Learned estimates of DFT results (not calculations):

barium lanthanum thallium selenide (BaLa2Tl2Se7) (Pbam, No. 55) by ML-r2SCAN → electron polaron stabilization energy 16 meV
CdAsS2Cl (C2/m, No. 12) by ML-r2SCAN → electron polaron stabilization energy 47 meV